Estimated by a model fitted to DFT

ML-r²SCAN+rVV10 predicts that a hexagonal TaB2(10-12)/cubic YPtSb(110) stack (remark: this method failed a lab check: work of separation) has a work of separation of 3.05 J/m².
ML-r²SCAN+rVV10 gives NiAl(110) on GeO2(0001) (quartz structure) (remark: this method failed a lab check: a work of adhesion's change between two substrates) a work of separation of 0.46 J/m².
ML-r²SCAN+rVV10 gives a cubic Co(100)/tetragonal Ca4As2O(001) stack (remark: this method failed a lab check: work of separation) a work of separation of 1.39 J/m².
ML-r²SCAN+rVV10 gives a monoclinic Ni3Sn4(100)/hexagonal Ti2GaC(0001) stack a work of separation of 3.84 J/m².